Formula	Space group	Case	Theory	Defect formation enthalpy ΔH_f [eV]
Cu3Nb2N3S	P21	neutral Vac_N, N-rich	ML-r²SCAN	2.11
Cs2TiSnW2O8(AsO4)2	Pm	neutral Sn vacancy, Sn-rich	ML-r²SCAN	9.73
Y2Lu2Co7P4Rh4	I4/mmm	neutral Vac_Y, Y-rich	ML-r²SCAN	4.36
Bi5W2O12	C2/m	neutral Vac_O, O-rich	ML-r2SCAN+rVV10	3.42